Machine-learning estimates, not calculations

ML-r2SCAN+rVV10 gives Pmc21 AlInN2(110) [wurtzite (10-10)]/R-3m AgScO2(0001) a work of separation of 2.03 J/m².
ML-r2SCAN+rVV10 gives Pm-3m TiIr3(100)/I-4 Zr3Te(110) a work of separation of 5.97 J/m².
ML-r2SCAN+rVV10 gives P-3m1 TiSe2(0001)/I4/mmm Hf3Te2(001) a work of separation of 0.38 J/m².
ML-r2SCAN+rVV10 predicts that Fm-3m NdTe(100)/Fm-3m Pt(100) has a work of separation of 3.1 J/m².
ML-r2SCAN+rVV10 predicts that P-3m1 TiTe2(0001)/I41md TaAs(103) has a work of separation of 0.41 J/m².
ML-r2SCAN+rVV10 gives Fd-3m HfMo2(100) on I-42m Cu2CdSnS4(001) (remark: this method failed a lab check: work of separation) a work of separation of 3.65 J/m².
ML-r2SCAN+rVV10 gives P-3m1 MgAl2C2(10-11)/P-3m1 Pr2O3(0001) a work of separation of 1.36 J/m².
ML-r2SCAN+rVV10 predicts that P21/c La2SiO5(100) on R-3m KPrO2(10-14) has a work of separation of 1.11 J/m².
ML-r2SCAN+rVV10 predicts that Fm-3m HfN(100)/P3121 BiPO4(10-10) (remark: this method failed a lab check: work of separation) has a work of separation of 2.32 J/m².
ML-r2SCAN+rVV10 gives Fm-3m Rh(111) on P4/nmm LaOBr(001) (remark: this method failed a lab check: work of separation) a work of separation of 0.52 J/m².
ML-r2SCAN+rVV10 gives Fm-3m Ac(111) on I4/mcm KN3(100) (remark: this method failed a lab check: work of separation) a work of separation of 0.62 J/m².
ML-r2SCAN+rVV10 predicts that Pm-3n V3Si(100)/P63/mmc NiSb(0001) has a work of separation of 4.23 J/m².
ML-r2SCAN+rVV10 predicts that Pm-3m TiRe(111)/P63/mmc Zn(0001) has a work of separation of 3.42 J/m².
ML-r2SCAN+rVV10 predicts that Pm-3m Ca3PN(110)/I-42d CuGaSe2(110) has a work of separation of 1.16 J/m².
ML-r2SCAN+rVV10 predicts that Fm-3m Pt(100)/Pm-3m TlBr(110) (remark: this method failed a lab check: work of separation) has a work of separation of 1.26 J/m².
ML-r2SCAN+rVV10 gives Fm-3m Co2MnSn(100)/Im-3m W(110) a work of separation of 5.25 J/m².
ML-r2SCAN+rVV10 gives Sr(111) on CaCO3(10−14) (calcite structure) (remark: this method failed a lab check: a work of adhesion's change between two substrates) a work of separation of 0.61 J/m².
ML-r2SCAN+rVV10 predicts that P6/mmm ThIr5(0001)/P63/mmc GaS(0001) (remark: this method failed a lab check: work of separation) has a work of separation of 1.44 J/m².
ML-r2SCAN+rVV10 gives Pnma Ni2Si(100)/P-6m2 MoP(10-10) a work of separation of 3.44 J/m².
ML-r2SCAN+rVV10 predicts that the ScN(001)/Ir(001) interface (remark: this method failed its lab check) has a work of separation of 2.25 J/m².
ML-r2SCAN+rVV10 predicts that Fm-3m CoSi2(110)/Pnnm FeAs2(010) (remark: this method failed a lab check: work of separation) has a work of separation of 2.38 J/m².
ML-r2SCAN+rVV10 gives F-43m ZnS(110)/R-3 ZnPtF6(01-12) a work of separation of 0.57 J/m².
ML-r2SCAN+rVV10 predicts that Pm-3m YPd3(100)/P-3m1 Ho2O2Se(01-11) (remark: this method failed a lab check: work of separation) has a work of separation of 1.71 J/m².
ML-r2SCAN+rVV10 gives Pnnm CrB4(101) on P4/mmm NbIr(110) a work of separation of 5.36 J/m².